Surrogate-model predictions

cubic TiRu(111) covered by cubic RhSi(111) / ML-estimated r²SCAN+rVV10 / work of interfacial separation: 4.5 J/m2
monoclinic BiS2(110) covered by hexagonal Ta4AlC3(0001) / ML-estimated r²SCAN+rVV10 (remark: this method failed a lab check: work of separation) / work of interfacial separation: 3.4 J/m2
orthorhombic MgTi2O5(110) covered by cubic LuPd(110) / ML-estimated r²SCAN+rVV10 (remark: this method failed a lab check: work of separation) / work of interfacial separation: 1.7 J/m2
Pm-3m LiTl(100) on P6/mmm MgB2(10-11) / ML-estimated r²SCAN+rVV10 / work of interfacial separation: 1.5 J/m2
cubic BeS(100) covered by cubic SrHg(100) / ML-estimated r²SCAN+rVV10 (remark: this method failed a lab check: work of separation) / work of interfacial separation: 1.4 J/m2
orthorhombic Cu2CdSiSe4(010) covered by tetragonal NbP(001) / ML-estimated r²SCAN+rVV10 (remark: this method failed a lab check: work of separation) / work of interfacial separation: 2.2 J/m2
cubic PtP2(110) covered by hexagonal Ru(10-10) / ML-estimated r²SCAN+rVV10 (remark: this method failed a lab check: work of separation) / work of interfacial separation: 3.7 J/m2
tetragonal PdHg(110) covered by cubic Sc3InN(100) / ML-estimated r²SCAN+rVV10 / work of interfacial separation: 2.7 J/m2
tetragonal NbTe4(100) covered by cubic FeNi3(110) / ML-estimated r²SCAN+rVV10 / work of interfacial separation: 2 J/m2
Fe(110) on Zr-ended CaZrO3(010) (orthorhombic perovskite structure) / ML-estimated r²SCAN+rVV10 (remark: this method failed a lab check: a work of adhesion's change between two substrates) / work of separation (WoS): 1.7 J/m2
cubic SrMg(110) covered by hexagonal Ti(10-11) / ML-estimated r²SCAN+rVV10 / work of interfacial separation: 2 J/m2
rhombohedral B(10-11) covered by rhombohedral Cr2O3(0001) / ML-estimated r²SCAN+rVV10 / work of interfacial separation: 3.7 J/m2
P63/mmc Co(0001) on Fm-3m GeTe(100) / ML-estimated r²SCAN+rVV10 (remark: this method failed a lab check: work of separation) / work of interfacial separation: 2.2 J/m2
tetragonal Zr2Ni(101) covered by tetragonal Pt2Si(112) / ML-estimated r²SCAN+rVV10 / work of interfacial separation: 4 J/m2
trigonal MgCl2(0001) covered by hexagonal Si3N4(0001) / ML-estimated r²SCAN+rVV10 / work of interfacial separation: 0.3 J/m2
tetragonal CuInS2(101) covered by trigonal CaMg2As2(10-11) / ML-estimated r²SCAN+rVV10 / work of interfacial separation: 0.7 J/m2
cubic Na(100) covered by cubic Fe3Al(100) / ML-estimated r²SCAN+rVV10 / work of interfacial separation: 1.1 J/m2
Sb(0001) on a Ta3N5(011) (pseudobrookite structure) substrate / ML-estimated r²SCAN+rVV10 (remark: this method failed its lab check) / work of separation (WoS): 0.5 J/m2
I4/mmm TiAl3(101) on P63/mcm Y5Ge3(10-10) / ML-estimated r²SCAN+rVV10 / work of interfacial separation: 2.5 J/m2
trigonal BaZnO2(10-10) covered by tetragonal ZnF2(101) / ML-estimated r²SCAN+rVV10 / work of interfacial separation: 1.3 J/m2
Sr(001) on a Li-terminated LiAlO2(101) (γ-LiAlO2 structure) substrate / ML-estimated r²SCAN+rVV10 (remark: this method failed a lab check: a work of adhesion's change between two substrates) / work of separation (WoS): 0.7 J/m2
trigonal Ni2In3(0001) covered by cubic VTc(100) / ML-estimated r²SCAN+rVV10 / work of interfacial separation: 3.1 J/m2
tetragonal SrGa4(101) covered by rhombohedral Ti2O3(11-20) / ML-estimated r²SCAN+rVV10 / work of interfacial separation: 1 J/m2
Pt(111) on a ReB2(10−10) (rhenium diboride structure) substrate / ML-estimated r²SCAN+rVV10 (remark: this method has passed no lab check, and failed one on pairs that react) / work of separation (WoS): 4.6 J/m2
orthorhombic Zr3AlN(001) covered by hexagonal Pd2Ge(11-21) / ML-estimated r²SCAN+rVV10 / work of interfacial separation: 3.3 J/m2
tetragonal CoSn2(100) covered by hexagonal Nd(0001) / ML-estimated r²SCAN+rVV10 / work of interfacial separation: 2.5 J/m2
trigonal Ta2C(01-11) covered by hexagonal PdTe(10-11) / ML-estimated r²SCAN+rVV10 / work of interfacial separation: 2.4 J/m2
cubic TmNiSb(110) covered by tetragonal CoSn2(100) / ML-estimated r²SCAN+rVV10 (remark: this method failed a lab check: work of separation) / work of interfacial separation: 1.7 J/m2
tetragonal Ba2TiSi2O8(110) covered by cubic Au(111) / ML-estimated r²SCAN+rVV10 (remark: this method failed a lab check: work of separation) / work of interfacial separation: 1.1 J/m2
orthorhombic LiC(011) covered by hexagonal MoTe2(0001) / ML-estimated r²SCAN+rVV10 / work of interfacial separation: 0.3 J/m2
cubic NaCl(100) covered by cubic Nb3Au(100) / ML-estimated r²SCAN+rVV10 (remark: this method failed a lab check: work of separation) / work of interfacial separation: 0.6 J/m2
hexagonal LaGa2(0001) covered by tetragonal In(001) / ML-estimated r²SCAN+rVV10 / work of interfacial separation: 2 J/m2